Estimates from a network trained on simulations for known or invented materials (not calculations)

Y5Mn5In2Sn2N2 in P-1 by ML-DFT (r2SCAN) => formation energy -0.75 eV atom⁻¹
cubic zinc sulfide (110) on cubic aluminum arsenide (100) by ML-r2SCAN+rVV10 with HSE06 band edges => valence band step from AlAs to ZnS -0.99 eV